La₁₀AgTe₄O₂ (C2/m, monoclinic) was studied in ML-DFT-r2SCAN, where its bulk elastic modulus equals 57 GPa.